ML-r²SCAN+rVV10 predicts that amorphous Ge16S53Te31 (remark: a learned potential made the glass) has a Young's modulus of 16.0 GPa.
ML-r²SCAN+rVV10 predicts that amorphous Ir90N10 oxynitride with 28% N (remark: a learned potential made the glass) has a Young's modulus of 103 GPa.
ML-DFT-r2SCAN predicts that Fe-Co-B-Zr metallic glass (35 at.% Co, 15 at.% B and 2 at.% Zr, balance Fe) (remark: a learned potential made the glass; the modulus is about 15% above a fully relaxed glass's) has a Young's modulus of 166 GPa.
ML-r²SCAN+rVV10 predicts that SiN:H glass (72 at.% Si, 24 at.% N and 4 at.% H, 2.709 g/cc) (remark: a learned potential made the glass) has a Young's modulus of 156 GPa.